## YSiSe$_3$ [#148], (0001) face, from the bulk band edges
ML-HSE06 hybrid DFT results
ionization energy: 6.72 eV

## CaScMg6 [I4122]
ML-r2SCAN meta-GGA results
ΔE$_f$: -0.01 eV atom⁻¹

## K$_3$GeO$_3$NH$_2$ [#2], at 300 K
ML-r2SCAN meta-GGA results
lattice contribution to thermal conductivity in the isotopically pure limit: 1.37 W/m·K

## platinum tin sulfide Pt$_2$SnS$_6$ [#12], nitrogen-for-sulfur substitution (NS)
ML-r2SCAN+rVV10 with HSE06 band edges results
remark: further charges may be stable
(−/0) level relative to the valence band maximum: 1.05 eV

## PtTe contact to 1L-PtTe$_2$
ML-r2SCAN+rVV10 results
unrelaxed separation energy per unit area: 0.45 J m-2

## AlLaNaSbO$_6$ [#2]
ML-HSE06 hybrid DFT results
estimated band-gap energy: 4.97 eV

## Mg4RhCuSn2 [P-6m2]
ML-r2SCAN meta-GGA results
estimated band-gap energy: 0.00 eV

## Ni6OsCu [P4/mmm]
ML-HSE06 hybrid DFT results
estimated band-gap energy: 0.00 eV